Provenance: each value below was estimated by a machine-learned model emulating the named method, and none was calculated or measured. Some random noise has been added.

The ML-HSE06 result for the defect-pair binding energy of F on the Ge sublattice immediately neighbouring an extra Ni atom between lattice sites in SiGe (remark: all defects neutral) is 2.3 eV.
Question: For Si containing an interstitial Cu atom attached to a vacancy with one Ge on neighbouring lattice sites, what is the interstitial trapping energy (energy before capture minus energy after, neutral charge states throughout) in ML-HSE06? Answer: 3.9 eV.
Within the ML-HSE06 approximation, the pair binding energy (energy of the isolated neutral defects minus that of the neutral pair) for Si (Fd-3m) containing the Sc interstitial and the Sb_Si substitutional defect as nearest neighbours takes the value 0.6 eV.
Q: What is the ML-HSE06 association energy (energy released on pairing, with all species neutral) for the Ca-on-Si substitution with vanadium at an interstitial site as its nearest neighbour in SiGe? A: 2.0 eV.
System: substitutional Y on the Si site immediately neighbouring vanadium at an interstitial site in SiGe; functional: ML-HSE06; neutral-state binding energy: 2.08 eV.
The value we adopt for the ML-HSE06 interstitial trapping energy (energy before capture minus energy after, neutral charge states throughout) of the C interstitial added to a vacant site bordered by one Zn in substitutional positions in Ge (Fd-3m) is 4.7 eV.
In the case of interstitial Nb next to one Ca atom in place of a host Si atom in Si (Fd-3m), the pair binding strength (energy by which the neutral pair lies below its separate neutral constituents) from ML-HSE06 is 2.2 eV.
Note that the ML-HSE06 neutral-interstitial binding energy for a single Ag interstitial held at a vacancy whose nearest neighbours include four Se in silicon is 1.76 eV.
The neutral-pair binding energy that ML-HSE06 assigns to an extra Ta atom between lattice sites and the H_Si substitutional defect on neighbouring sites in silicon is 2.99 eV.
The ML-HSE06 data give the pair binding strength (energy by which the neutral pair lies below its separate neutral constituents) for the 1NN complex of the Na_Si substitutional defect with Bi substituting for Si in silicon as 1.90 eV.
ML-HSE06 predicts the neutral-state binding energy for Cl occupying one Ge site as a nearest neighbour of one Sr atom in place of a host Ge atom in Ge (Fd-3m) to be 2.9 eV.
Question: For a vacancy with one As and three N on neighbouring lattice sites in silicon (remark: all defects neutral), what is the total binding energy in ML-HSE06? Answer: 9.3 eV.
Result for an extra Pd atom between lattice sites added to the dopant-decorated vacancy MgV in germanium, ML-HSE06 level, interstitial binding energy (relative to the existing neutral cluster and a distant neutral interstitial, positive if bound): 2.4 eV.
Our ML-HSE06 estimate of the attachment energy (one extra neutral interstitial joining a neutral cluster, positive if bound) for an extra Zr atom between lattice sites added to a complex of one vacancy and two Be on adjoining lattice sites in silicon is 3.4 eV.
In the ML-HSE06 description of a single O interstitial held at a vacancy with two Sn on neighbouring lattice sites in germanium (remark: all defects neutral), the interstitial trapping energy is 1.7 eV.
